Formula	Symmetry	Case	Method	Remark	Result
amorphous Ge75Zn25 oxynitride with 48% N	-	-	ML-r²SCAN	a learned potential made the glass	total dielectric constant (electronic + ionic) 11
a-Se74As13Sb9Ge4	-	-	an ML model of a learned potential	-	density (d) 4.4 g/cc
CdSe	P63mc, #186	indium-for-cadmium substitution	ML-r²SCAN+rVV10 with HSE06 band edges	further charges may be stable	E(+/0) - E_VBM 1.6 eV
amorphous Si43Ga15As7Sb35	-	-	ML-r²SCAN+D3	a learned potential made the glass	formation energy per atom (ΔE_f) -0.2 eV atom⁻¹
Zn2GaPN4	I-4, #82	-	ML-HSE	-	ion-clamped dielectric constant 4.9
Si0.6875Ge0.21875Sn0.09375/Si0.5625Ge0.4375 heterojunction grown on Si0.75Ge0.25(001)	-	-	ML-HSE06+SOC	this method failed a lab check	conduction-band offset (Si0.5625Ge0.4375 minus Si0.6875Ge0.21875Sn0.09375) 0.1 eV
Sr4Cd2Sb2S3	P-3m1, #164	-	ML-r²SCAN+rVV10	-	heat of formation -1.6 eV atom⁻¹
FeTaW6Se16	Amm2, #38	-	ML-r²SCAN+rVV10	-	predicted band gap 0.0 eV
Ta3B4/InGaAs2 (110) interface	-	-	ML-r²SCAN with HSE06 band edges	this method failed a lab check	electron Schottky barrier -0.2 eV
Mg6Si2Ge3O16	Fd-3m, #227	-	ML-r²SCAN, quasi-harmonic to first order	-	average linear CTE at room temperature (r2SCAN) 7 ×10⁻⁶ K⁻¹
YBi3S6	P21/m, #11	-	ML-DD-RSH-CAM with spin-orbit coupling	-	predicted band gap 1.6 eV
amorphous O85H15 at 2.044 g/cm³	-	-	ML-r²SCAN+rVV10	a learned potential made the glass	formation energy per atom (E_form) -0.7 eV atom⁻¹
PdZn	Pnma, #62	(101) face	ML-RPBE	-	adsorption energy of atomic carbon at the GGA-RPBE level 4.1 eV
CaPdAs	I41md, #109	-	ML-r²SCAN	-	predicted band gap 0.0 eV
V3Al	Cmcm	(110) surface	ML-RPBE	-	OH adsorption energy (RPBE) -1.4 eV
La3FeO6	Cmc21, #36	-	ML-HSE	-	ion-clamped dielectric constant 4.0
interface between a-Hf0.6La0.4O1.31N0.33 and GaN	-	-	ML-r²SCAN with hybrid band edges	a learned potential made the glass; this method failed a lab check	conduction band offset (CBO, Hf0.6La0.4O1.31N0.33 minus GaN) 1.4 eV
C10H13AgO2S2	P-1, #2	(1-12) face	ML-r²SCAN+rVV10	-	ionization potential (IP) 5.0 eV
largely disordered IrCa on a-ZrO2, interfacial oxygen 2 nm⁻²	-	-	ML-r²SCAN	a learned potential made the glass	rigid work of separation 4.1 J m-2
Be2ZnN2	Cmc21, #36	(110) face	ML-r²SCAN	-	γ_surf 1.3 J m-2
Al11Ag4Au7Se11S11	C2, #5	antisite sulfur on the selenium sublattice	ML-HSE	further charges may be stable	E(+/0) - E_VBM 0.0 eV
TiN(001) on GaPO4(01−12) (berlinite structure)	-	-	ML-r²SCAN+rVV10	this method failed a lab check	work of interfacial separation per unit area 1.2 J m-2
amorphous SiO2/HfO2 with an oxide layer of 75% Ca and 25% Sn	-	-	ML-r²SCAN	a learned potential made the glass; this method failed a lab check; the HfO2 is largely crystalline	threshold-voltage change (ΔV_TH) -0.69 V
Cs4K2Rb3La2Br15	P2/m	at 300 K	ML-r²SCAN+rVV10	-	isotopically pure lattice thermal conductivity 0.30 W m⁻¹ K⁻¹